Machine-learning estimates, not calculations

zinc gallium telluride (001) [I-4]/LaCuO₂(01-12) [R-3m] was studied in surrogate r2SCAN+rVV10, where its interfacial work of separation equals 0.91 J m-2.
neodymium monotelluride (100) [Fm-3m]/aluminum nitride (10-10) [P6₃mc] was studied in surrogate r2SCAN+rVV10 (remark: this method failed a lab check: work of separation), where its interfacial work of separation equals 1.19 J m-2.
Within surrogate r2SCAN+rVV10, TaNi₂(001) [I4/mmm]/SrMg(110) [Pm-3m] is found to have an interfacial work of separation of 2.75 J m-2.
Fm-3m Au(111) on Pnnm CaCl2(100) was studied in surrogate r2SCAN+rVV10 (remark: this method failed a lab check: work of separation), where its interfacial work of separation equals 0.33 J m-2.
Fm-3m TaC(100) on P6/mmm ZrB2(0001) was studied in surrogate r2SCAN+rVV10, where its interfacial work of separation equals 3.79 J m-2.
Within surrogate r2SCAN+rVV10, Ti₂GaN(0001) [P6₃/mmc]/K₂MgH₄(001) [I4/mmm] (remark: this method failed a lab check: work of separation) is found to have an interfacial work of separation of 0.46 J m-2.
Within surrogate r2SCAN+rVV10, Gd₂BiO₂(001) [I4/mmm]/titanium monoboride (001) [Pnma] is found to have an interfacial work of separation of 2.9 J m-2.
P4132 Mo3Al2C(110) on P6422 TaSi2(10-10) was studied in surrogate r2SCAN+rVV10, where its interfacial work of separation equals 4.02 J m-2.